{"compound": "Na₂WTe₄O₁₂", "space_group": "C2/c, no. 15", "system": "Hᵢ", "method": "an ML model of the study of a defect (r2SCAN, against HSE06's band edges)", "remark": "further charges may be stable", "defect formation energy at mid-gap under the most favorable growth conditions [eV]": 0.36}
{"compound": "Ti2FeNiSb2", "space_group": "R3m", "system": "Tb on Fe's site", "method": "ML-r2SCAN with HSE06 band edges", "remark": "further charges may be stable; 4f levels left out", "ε(+/0) − E_v [eV]": 0.68}
{"compound": "LaSe₂(100) surface", "space_group": "P4/nmm, no. 129", "method": "ML-r2SCAN+rVV10", "specific surface energy [J/m2]": 0.74}
{"compound": "Bi₂Te₂S", "space_group": "P2₁/m, no. 11", "method": "ML-r2SCAN+rVV10", "incompressibility [GPa]": 28.0}